Estimated by a model fitted to DFT

Formula & Functional & Remark & Work of separation [J m⁻²] \\
\hline
Pm-3m HoTl(111) on Fm-3m NiSi2(110) & ML-r2SCAN+rVV10 & - & 2.33 \\
M'-GdTaO4(001)/orthorhombic Ta3N5(110) & ML-r2SCAN+rVV10 & - & 1.52 \\
tetragonal InBi(001)/orthorhombic Ag2BaSnS4(001) & ML-r2SCAN+rVV10 & this method failed a lab check: work of separation & 0.47 \\
bcc Nb(110)/tetragonal ZrO2(100) & ML-r2SCAN+rVV10 & this method failed a lab check: work of separation & 1.99 \\
tetragonal SrWO4(101)/chalcopyrite CuInTe2(110) & ML-r2SCAN+rVV10 & - & 0.42 \\
Td-WTe2(001)/Heusler Co2MnSn(111) & ML-r2SCAN+rVV10 & - & 1.57 \\
orthorhombic CoGe2(111)/orthorhombic CuTe(001) & ML-r2SCAN+rVV10 & - & 0.47 \\
cubic Ir(111)/cubic PdCu3(100) & ML-r2SCAN+rVV10 & - & 4.13 \\
trigonal MgBr2(0001)/hexagonal Li3As(10-10) & ML-r2SCAN+rVV10 & - & 0.22 \\
tetragonal W5Si3(101)/FeB-type ZrGe(010) & ML-r2SCAN+rVV10 & - & 3.28 \\
YSi(111) covered by Mo(110) & ML-r2SCAN+rVV10 & this method has passed no lab check, and failed one on pairs that react & 3.25 \\
ZrC(110) covered by Pt(111) & ML-r2SCAN+rVV10 & this method has passed no lab check, and failed one on pairs that react & 4.92 \\
P-31c Ti3O(10-10) on P63/mmc Ta2AlC(0001) & ML-r2SCAN+rVV10 & - & 4.27 \\
L21 Co2FeAl(110)/orthorhombic Sr2Ta2O7(010) & ML-r2SCAN+rVV10 & this method failed a lab check: work of separation & 0.76 \\
tetragonal HfSiS(001)/hexagonal MoTe2(0001) & ML-r2SCAN+rVV10 & this method failed a lab check: work of separation & 0.31 \\
delafossite CuCrO2(1-102)/cubic PbSe(100) & ML-r2SCAN+rVV10 & - & 0.74 \\
cubic LaRu2(110)/WC-type MoP(0001) & ML-r2SCAN+rVV10 & - & 4.47 \\
Cu3Au(111) on SiO2(100) (rutile structure) & ML-r2SCAN+rVV10 & this method failed a lab check: a work of adhesion's change between two substrates & 0.34 \\
Ce(111) on Pd2Si(0001) (Fe2P structure) & ML-r2SCAN+rVV10 & this method has passed no lab check, and failed one on pairs that react & 3.1 \\
cubic CaS(100)/rhombohedral NaInSe2(10-14) & ML-r2SCAN+rVV10 & - & 0.93 \\
cubic NdB6(111)/hexagonal La(0001) & ML-r2SCAN+rVV10 & - & 2.19 \\
bcc W(110)/cubic LaZn(110) & ML-r2SCAN+rVV10 & - & 3.26 \\
rhombohedral GeTe(11-20)/tetragonal Ba3SiO5(112) & ML-r2SCAN+rVV10 & - & 0.43 \\
rhombohedral As(0001)/orthorhombic LaAsTe(001) & ML-r2SCAN+rVV10 & this method failed a lab check: work of separation & 0.47 \\
V(110) on TaN-ended TaN(10−11) (tungsten carbide structure) & ML-r2SCAN+rVV10 & this method has passed no lab check, and failed one on pairs that react & 4.95 \\
cubic LaPd3(110)/orthorhombic Fe3Al2Si4(010) & ML-r2SCAN+rVV10 & - & 3.73 \\
fcc Ag(100)/CaFe2O4-type SrIn2O4(100) & ML-r2SCAN+rVV10 & this method failed a lab check: work of separation & 1.51 \\
cubic ScPt(110)/rhombohedral RbLuS2(0001) & ML-r2SCAN+rVV10 & this method failed a lab check: work of separation & 0.29 \\
cubic ZrB12(110)/rhombohedral LaAlO3(10-14) & ML-r2SCAN+rVV10 & this method failed a lab check: work of separation & 2.38 \\
cubic ScAl3(110)/orthorhombic Ge2ON2(100) & ML-r2SCAN+rVV10 & this method failed a lab check: work of separation & 3.26 \\
P6/mmm YSi2(11-20) on P-62m Pd2Ge(10-10) & ML-r2SCAN+rVV10 & - & 2.32 \\
cubic TiIr3(110)/anti-Ruddlesden-Popper Ca4P2O(001) & ML-r2SCAN+rVV10 & this method failed a lab check: work of separation & 2.32 \\